Estimates for ideal, clean interfaces

Formula & Theory & Remark & Result \\
\hline
Mn$_2$Au(001) (I4/mmm)/V$_2$C(111) (Pbcn) interface & ML-estimated r2SCAN+rVV10 & - & work of separation per unit area 4 J/m2 \\
P-6m2 WC(10-11) on Pm-3m Fe4N(100) & ML-estimated r2SCAN+rVV10 & - & work of separation per unit area 5.4 J/m2 \\
Tb(10$\bar{1}$0) (P6$_3$/mmc)/MgAl$_2$C$_2$(0001) (P$\bar{3}$m1) interface & ML-estimated r2SCAN+rVV10 & this method failed a lab check: work of separation & work of separation per unit area 2.2 J/m2 \\
Pm-3m AuZn(100) on P43212 ZnP2(001) & ML-estimated r2SCAN+rVV10 & this method failed a lab check: work of separation & work of separation per unit area 1.3 J/m2 \\
PtGe(001) (Pnma)/Rh$_2$P(100) (Fm$\bar{3}$m) interface & ML-estimated r2SCAN+rVV10 & - & work of separation per unit area 4 J/m2 \\
NdOCl(001) (P4/nmm)/KNbO$_3$(010) (Amm2) interface & ML-estimated r2SCAN+rVV10 & - & work of separation per unit area 0.9 J/m2 \\
VB$_2$(10$\bar{1}$2) (P6/mmm)/V$_3$Ge(100) (Pm$\bar{3}$n) interface & ML-estimated r2SCAN+rVV10 & - & work of separation per unit area 4.3 J/m2 \\
CuAl$_2$(101) (I4/mcm)/Cd(0001) (P6$_3$/mmc) interface & ML-estimated r2SCAN+rVV10 & - & work of separation per unit area 1.4 J/m2 \\
Pt3Sn(111) on GeO2(100) (rutile structure) & ML-estimated r2SCAN+rVV10 & this method failed a lab check: a work of adhesion's change between two substrates & interface separation energy 0.5 J/m2 \\
Fm-3m Ir(110) on R-3 CaSnF6(01-12) & ML-estimated r2SCAN+rVV10 & this method failed a lab check: work of separation & work of separation per unit area 0.7 J/m2 \\
AlB$_2$(10$\bar{1}$2) (P6/mmm)/Ba$_2$SnO$_4$(001) (I4/mmm) interface & ML-estimated r2SCAN+rVV10 & this method failed a lab check: work of separation & work of separation per unit area 1.6 J/m2 \\
Ru$_5$Si$_3$(010) (Pbam)/Ga$_2$Se$_3$(010) (Cc) interface & ML-estimated r2SCAN+rVV10 & this method failed a lab check: work of separation & work of separation per unit area 2.3 J/m2 \\